melt-quenched amorphous 49.3In₂O₃-28.4HfO₂-22.4BaO (mol%)
functional: ML-r²SCAN+rVV10
remark: a learned potential made the glass
formation energy E_f: -2.4 eV atom⁻¹

VZn₃/α-Ga₂O₃(0001) Schottky junction
functional: ML-r2SCAN meta-GGA
areal energy density of the interface: 0.9 J/m²

antifluorite magnesium methanide, B_C
functional: ML-r²SCAN with HSE06 band edges
remark: further charges may be stable
acceptor ionization energy (1-/0): 0.7 eV

WVLiO₆ [Cm]
functional: ML-HSE06 hybrid DFT
ε_inf: 4.2